# ML estimates

crystal & symmetry & system & functional & remark & result \\
\hline
cubic AgTaF6 & Fm-3m & - & ML-r2SCAN meta-GGA & without LO-TO splitting & highest optical phonon frequency at Γ 706 cm^-1 \\
orthorhombic Ba2MgBi2 & Ibam & - & ML-GW (G0W0 from r²SCAN) & - & estimated VBM–CBM gap 1.2 eV \\
tetragonal KAc5S8 & I-4 & - & ML-r2SCAN meta-GGA & - & electron band mass 0.7 m_e \\
silicon boron phosphorus oxide glass (Si0.46B0.43P0.11O1.84) & - & - & ML-r2SCAN meta-GGA & a learned potential made the glass & ε_s 3.7 \\
cubic BaPtSi & P213 & - & ML-r2SCAN meta-GGA & without LO-TO splitting & highest optical phonon frequency at Γ 356 cm^-1 \\
I4/mmm Ca4As2O(001) on F-43m NbRuSb(110) & - & - & ML-r²SCAN+rVV10 with HSE06 band edges & - & valence band offset (Ca4As2O relative to NbRuSb) -0.8 eV \\
rhombohedral Mg3Ge3V2O12 & R3 & - & ML-r²SCAN+U & - & ΔH_f -2.5 eV/atom \\
triclinic C15H15O2RuS & P-1 & - & ML-r²SCAN+rVV10 & - & m_h 17 m_e \\
monoclinic Sr2CoRuO6 & C2/m & (3 1 -1)-oriented surface & ML-r2SCAN meta-GGA & - & ionization energy 5.3 eV \\
AlxGa1−xN (x = 0.25)/InxAl1−xN (x = 0.1875), strained to AlN (10−10) & - & - & ML-HSE06 with spin–orbit coupling & this method failed a lab check & conduction band offset (In0.1875Al0.8125N relative to Al0.25Ga0.75N) -0.1 eV \\
NaBa4Pu3O12 & I4/m & - & ML-r²SCAN+U & - & shear elastic modulus 48 GPa \\
cubic Ti3VHf3S & Pm-3m & - & ML-r2SCAN meta-GGA & - & estimated VBM–CBM gap 0.0 eV \\
tetragonal zirconia(001)/cubic zinc sulfide (110) heterointerface & - & - & ML-r²SCAN+rVV10 with HSE06 band edges & - & valence band offset (ZrO2 relative to ZnS) -2.4 eV \\
rhombohedral NaSr3BiO6 & R-3c & at 300 K & ML-r2SCAN meta-GGA & - & isotope-pure lattice thermal conductivity (LTC) 4 W/m·K \\
Ag2Al & P21/m & - & ML-r²SCAN, from the Fermi surface & - & mean plasma energy ħω_p 6.9 eV \\
Ge impurity in Cu at T = 550 K & - & - & ML-r2SCAN meta-GGA & - & Gibbs energy of GB segregation -0.4 eV \\